Machine-learning estimates for materials that may not exist (not simulated directly).

crystal  space group  method  highest zone-centre LO frequency [cm^-1]
Nb2Ni5WO13  P-1  ML-DFT (r2SCAN)  869
Sr4Al3GaH3AuSe12  P-1  ML-DFT (r2SCAN)  1763
ErTlO4  I4_1/a  ML-r²SCAN+U  669
Cs3AuI2  P4/mmm  ML-r²SCAN+rVV10  134
SmNbS4  C2/c  ML-DFT (r2SCAN)  445
FePaO4  Pca2_1  ML-r²SCAN+U  742
Na5Li3PdO8  Pm  ML-DFT (r2SCAN)  699
Ag4TeOsO6  C2  ML-DFT (r2SCAN)  682
Rb2PtF6  Fm-3m  ML-r²SCAN+rVV10  617
Sr2MnPd2O8  C2/m  ML-r²SCAN+U  662
BaBi2MnO6  R3  ML-r²SCAN+U  635
La3MnInS7  I23  ML-DFT (r2SCAN)  356
Rb3V2Cl9  P6_3/mmc  ML-r²SCAN+U+rVV10  383
K4CuPd4F14  C2/m  ML-DFT (r2SCAN)  585
Na4Ru2OCl10  I4/mmm  ML-r²SCAN+rVV10  900
ThSi2O6  C2/m  ML-DFT (r2SCAN)  1097